Estimates from a network trained on simulations for known or invented materials (not simulated directly).

Crystal  Theory  Remark  Electron barrier [eV]
monoclinic Te2O5 (001) contacted by C15 ScNi2 (111)  ML-r²SCAN+rVV10 with HSE06 band edges  this method failed a lab check  0.45
cubic SrTiO3 (110) contacted by trigonal V6C5 (0001), coincidence cell 2  ML-r²SCAN+rVV10 with HSE06 band edges  this method failed a lab check  0.10
orthorhombic CaSc2O4 (100) contacted by orthorhombic NiSi (011)  ML-r²SCAN+rVV10 with HSE06 band edges  this method failed a lab check  1.65
SiC (110) [F-43m] contacted by rhombohedral PtTe (0001)  ML-r²SCAN+rVV10 with HSE06 band edges  this method failed a lab check  0.61